GaGe2Si4As in Pmm2 / ML-r²SCAN+rVV10 / m_h* 0.287 m0
I4/mmm Mn2Au(001) on P63/mcm Sc5Ge3(10-10) / ML-r²SCAN+rVV10 (remark: this method failed a lab check) / work of separation W_sep 3.04 J m⁻²
thallium(0001) on iridium oxide (101) / ML-r²SCAN+rVV10 (remark: this method failed a lab check) / work of separation W_sep 1.58 J m⁻²
AlB2-type yttrium disilicide (112̄0)/CuNbO₃(021) interface / ML-r²SCAN+rVV10 (remark: this method failed a lab check) / work of separation W_sep 1.30 J m⁻²
triclinic TiCs₄O₄ in P1̄ / ML-r²SCAN / electron effective mass 0.57 m0
amorphous Ge₈S₆₁Se₃₁ / ML-r²SCAN with HSE06's shift (remark: a learned potential made the glass; this method failed a lab check) / predicted Tauc optical gap 2.04 eV
hexagonal Ga₂RhHf₆ in P6̄2m / ML-r²SCAN / enthalpy of formation -0.50 eV atom⁻¹
amorphous Ge₂₅Zn₁₃Se₆₂ / ML-r²SCAN with HSE06's shift (remark: a learned potential made the glass; this method failed a lab check) / predicted Tauc optical gap 1.55 eV
tetragonal ScCuBa₂O₄ in P4/mmm, (101) face / ML-r²SCAN+U+rVV10 / valence band maximum below the vacuum level 3.39 eV
HfO2 in Pbcn, Sc on Hf's site / ML-DD-RSH-CAM (remark: further charges may be stable) / E(−/0) - E_VBM 1.75 eV
triclinic Sn₄Al₄Se₃ in P1̄ / ML-r²SCAN+rVV10 / predicted E_gap 0.06 eV
3C-SiC(001)–Ru₂B₃ interface / ML-r²SCAN with HSE06 band edges (remark: this method failed a lab check) / Schottky barrier Φ_n 0.59 eV
monolayer InSe on Cu(110) / ML-r²SCAN+rVV10 / energy per unit area to separate the interface into unrelaxed slabs 0.86 J m⁻²
Al₃Mo electrode on a-ZrO₂ / ML-r²SCAN (remark: a learned potential made the glass; this method failed a lab check) / eWF 3.68 eV
amorphous Zr₀.₄₉Y₀.₂₉Hf₀.₂₂O₁.₅₆₅N₀.₁₉₃ / ML-r²SCAN+rVV10 (remark: a learned potential made the glass) / formation energy per atom (E_form) -3.50 eV atom⁻¹
tetragonal Al₃Ag₁₂Ti in P4/mmm / ML-r²SCAN / predicted E_gap 0.00 eV
BaTmFe3SiO3N4 in Cm / ML-r²SCANh / high-frequency dielectric constant 5.71
MgGa2O4 in Pnma, (210) surface / ML-r²SCAN / valence band maximum below the vacuum level 6.86 eV
orthorhombic AuY in Pnma, (001) face / ML-r²SCAN+rVV10 / work function Φ 3.33 eV
ThNi₂(101̄0)/zinc tin arsenide (110) interface / ML-r²SCAN+rVV10 (remark: this method failed a lab check) / work of separation W_sep 2.87 J m⁻²
(P,Sn)O_x-inserted amorphous SiO₂/HfO₂ (inserted cations: 75% P, 25% Sn) / ML-r²SCAN (remark: a learned potential made the glass; this method failed a lab check; the HfO2 is largely crystalline) / shift in threshold voltage -0.425 V
monoclinic Hf₄GeAs₇ in Pm, (111) face / ML-RPBE / nitrogen adsorption energy calculated with the RPBE functional 0.02 eV
triclinic Sn₂CoSm in P1̄ / ML-r²SCAN / modulus of rigidity 32.1 GPa
tetragonal GaLiSi₂C₃ in P4₂/mmc / ML-r²SCAN / enthalpy of formation -0.01 eV atom⁻¹
C6H12O2N2 in P-1 / ML-r²SCAN+rVV10 / m_h* 5.9 m0
triclinic C₁₈H₁₅Br₃PSb in P1̄ / ML-HSE / predicted E_gap 3.43 eV
silicon(111)–yttrium monosulfide interface, with Mo segregated at the interface / ML-r²SCAN / γ_int 0.55 J m⁻²
KTa0.25Nb0.75O3/PbTiO3 on BaSnO3(001) / an ML model of a dielectric-dependent hybrid + SOC (remark: this method failed a lab check) / conduction band offset of the second layer with respect to the first layer 0.28 eV
Ca4Al2Si2O11 in C2, Mg on Al's site / ML-DD-RSH-CAM (remark: further charges may be stable) / E(−/0) - E_VBM 2.06 eV
amorphous 40.9B₂O₃-54SiO₂-5.1P₂O₅ (mol%) / ML-r²SCAN (remark: a learned potential made the glass) / static relative permittivity 3.65
Ag2BeSnS4 in I-4, Fe on Be's site / ML-HSE (remark: further charges may be stable) / E(0/+) - E_VBM 0.62 eV
cubic Ga₅La₃O₁₂ in Ia3̄d, Cu interstitial defect / an ML model of the study of a defect (r²SCAN, against HSE06's band edges) (remark: further charges may be stable) / formation energy of the defect with the Fermi level at mid-gap, under growth conditions that favour it 2.47 eV